Surrogate-model predictions

We ran estimated HSE06 on the complex formed by an aluminum substitutional on indium and the hydrogen interstitial in bixbyite indium(III) oxide (Ia-3, no. 206) and found that its pairing energy (energy cost of separating the pair) for neutral defects is 0.23 eV.
When Cl on P's site next to Lu on In's site in zinc-blende InP (F-43m) is calculated with ML-HSE06, the pairing energy (energy cost of separating the pair) for (Cl_P–Lu_In)^0 formed from Cl_P^0 + Lu_In^0 is 0.33 eV.
When the complex formed by an arsenic substitutional on nitrogen and a niobium substitutional on gallium in alpha-gallium nitride is calculated with surrogate HSE06, the pairing energy (energy cost of separating the pair) for (As_N–Nb_Ga)^+1 formed from As_N^0 + Nb_Ga^+1 is 0.36 eV.
We ran ML-estimated HSE06 on the complex formed by a beryllium substitutional on silicon and a selenium substitutional on silicon in 4H-silicon carbide and found that its pairing energy (energy cost of separating the pair) for (Be_Si–Se_Si)^-1 formed from Be_Si^-2 + Se_Si^+1 is 1.2 eV.
We ran estimated HSE06 on the complex formed by an aluminum substitutional on yttrium and the vanadium interstitial in cubic yttria (Ia-3, no. 206) and found that its pairing energy (energy cost of separating the pair) for (Al_Y–vanadium_i)^+1 formed from Al_Y^0 + vanadium_i^+1 is 0.93 eV.
We ran estimated HSE06 on the complex formed by a boron substitutional on zirconium and a phosphorus substitutional on hafnium in HZO (Pc, no. 7) (ordered alloy structure) and found that its pairing energy (energy cost of separating the pair) for (B_Zr–P_Hf)^-5 formed from B_Zr^-2 + P_Hf^-3 is 0.13 eV.
When the complex formed by a cadmium substitutional on hafnium and a niobium substitutional on hafnium in monoclinic hafnia is calculated with surrogate HSE06, the pairing energy (energy cost of separating the pair) for (Cd_Hf–Nb_Hf)^-2 formed from Cd_Hf^-2 + Nb_Hf^0 is 0.17 eV.
When the complex formed by a boron substitutional on tungsten and a carbon substitutional on sulfur in tungstenite (tungsten disulfide) (P63/mmc, no. 194) is calculated with estimated HSE06, the pairing energy (energy cost of separating the pair) for (B_W–C_S)^0 formed from B_W^0 + C_S^0 is 0.69 eV.
When the complex formed by a silicon substitutional on oxygen and the nickel interstitial in rutile tin dioxide (P42/mnm, no. 136) is calculated with ML-predicted HSE06, the pairing energy (energy cost of separating the pair) for neutral defects is 1.9 eV.
When the complex formed by a calcium substitutional on silicon and an iodine substitutional on oxygen in alpha-quartz silica is calculated with ML-HSE06, the pairing energy (energy cost of separating the pair) for neutral defects is 7.04 eV.
We ran ML-predicted HSE06 on B on Cu's site next to interstitial O in Cu2O (Pn-3m) and found that its pairing energy (energy cost of separating the pair) for neutral defects is 2.32 eV.
When the complex formed by a strontium substitutional on boron and the oxygen interstitial in boron nitride (F-43m, no. 216) is calculated with ML-estimated HSE06, the pairing energy (energy cost of separating the pair) for (Sr_B–O_i)^-3 formed from Sr_B^-1 + O_i^-2 is 0.2 eV.
We ran estimated HSE06 on the complex formed by a carbon substitutional on zirconium and the chromium interstitial in monoclinic zirconium dioxide (P21/c, no. 14) and found that its pairing energy (energy cost of separating the pair) for neutral defects is 2.23 eV.
We ran ML-HSE06 on the complex formed by a magnesium substitutional on molybdenum and a phosphorus substitutional on sulfur in molybdenite (molybdenum disulphide) (P63/mmc, no. 194) and found that its pairing energy (energy cost of separating the pair) for EF = Ev + Eg/2 is 0.4 eV.
When the complex formed by a substitutional silver dopant and a substitutional arsenic dopant in c-silicon is calculated with surrogate HSE06, the pairing energy (energy cost of separating the pair) for (Ag_Si–As_Si)^+1 formed from Ag_Si^0 + As_Si^+1 is 0.59 eV.
When F on As's site next to Si on As's site in zinc-blende GaAs (F-43m) is calculated with ML-predicted HSE06, the pairing energy (energy cost of separating the pair) for (F_As–Si_As)^-1 formed from F_As^0 + Si_As^-1 is 0.24 eV.
We ran ML-HSE06 on the complex formed by a substitutional chlorine dopant and a substitutional antimony dopant in diamond-cubic germanium and found that its pairing energy (energy cost of separating the pair) for (Cl_Ge–Sb_Ge)^+2 formed from Cl_Ge^+1 + Sb_Ge^+1 is 0.69 eV.
When the complex formed by an iodine substitutional on oxygen and a zinc antisite on the oxygen site in IGZO (P2/m, no. 10) (ordered alloy structure) is calculated with ML-HSE06, the pairing energy (energy cost of separating the pair) for (I_O–Zn_O)^0 formed from I_O^+1 + Zn_O^-1 is 1.1 eV.
When the complex formed by a strontium substitutional on scandium and the fluorine interstitial in cubic scandia is calculated with ML-HSE06, the pairing energy (energy cost of separating the pair) for (Sr_Sc–F_i)^0 formed from Sr_Sc^0 + F_i^0 is 1.54 eV.
When the complex formed by a barium substitutional on silicon and an indium substitutional on silicon in beta-silicon nitride is calculated with surrogate HSE06, the pairing energy (energy cost of separating the pair) for (Ba_Si–In_Si)^+1 formed from Ba_Si^+1 + In_Si^0 is 0.97 eV.
When the complex formed by a fluorine substitutional on germanium and the copper interstitial in zinc-blende SiGe (F-43m, no. 216) (ordered alloy structure) is calculated with estimated HSE06, the pairing energy (energy cost of separating the pair) for (F_Ge–Cu_i)^0 formed from F_Ge^-1 + Cu_i^+1 is 1.64 eV.
We ran surrogate HSE06 on the complex formed by a carbon substitutional on oxygen and a hafnium substitutional on magnesium in periclase (magnesium oxide) and found that its pairing energy (energy cost of separating the pair) for (C_O–Hf_Mg)^+1 formed from C_O^-1 + Hf_Mg^+2 is 1.86 eV.
We ran ML-predicted HSE06 on the complex formed by a hafnium substitutional on zinc and a vacant zinc site in sphalerite (zinc sulphide) and found that its pairing energy (energy cost of separating the pair) for (Hf_Zn–Va_Zn)^+2 formed from Hf_Zn^+2 + Va_Zn^0 is 0.5 eV.
We ran ML-estimated HSE06 on the complex formed by a rhenium substitutional on gallium and the potassium interstitial in zinc-blende gallium phosphide and found that its pairing energy (energy cost of separating the pair) for (Re_Ga–K_i)^+1 formed from Re_Ga^0 + K_i^+1 is 0.24 eV.